ML-HSE06 gives CrSCl (Pmmn) an estimated electronic band gap of 1.65 eV.